Rough figures, taken from calculations and perturbed at random

ZnS (space group F-43m), Mg migration by the interstitial mechanism, zinc-blende, charge +2 by approximate r2SCAN meta-GGA -> E_m (3D) 1.18 eV
MgO (magnesium oxide), vacancy-mediated scandium diffusion on the magnesium sublattice, q = -1 by approximate r2SCAN meta-GGA -> E_m (3D) 2.77 eV